an ML model of a dielectric-dependent hybrid+SOC gives KTaxSb1−xO3 (x = 0.75)/SrxPb1−xZrO3 (x = 0.5), pseudomorphic on YGa0.25Lu0.75O3(001) (remark: this method failed a lab check) a conduction band offset Ec(Sr0.5Pb0.5ZrO3) − Ec(KTa0.75Sb0.25O3) of 1.34 eV.
an ML model of a dielectric-dependent hybrid+SOC gives KxAg1−xSbO3 (x = 0.5)/BaTiO3, pseudomorphic on NaTaO3(001) (remark: this method failed a lab check) a conduction band offset Ec(BaTiO3) − Ec(K0.5Ag0.5SbO3) of 1.92 eV.
an ML model of a dielectric-dependent hybrid+SOC gives β-Al1.5In0.25Ga0.25O3/β-Al0.75Ga1.25O3 on β-Al0.5Ga1.5O3(001) (remark: this method failed a lab check) a conduction band offset Ec(β-Al0.75Ga1.25O3) − Ec(β-Al1.5In0.25Ga0.25O3) of -0.22 eV.
an ML model of a dielectric-dependent hybrid+SOC predicts that Ca0.5Pb0.5Zr0.5Sn0.5O3/BaTiO3 on SrHfO3(001) (remark: this method failed a lab check) has a conduction band offset Ec(BaTiO3) − Ec(Ca0.5Pb0.5Zr0.5Sn0.5O3) of -1.89 eV.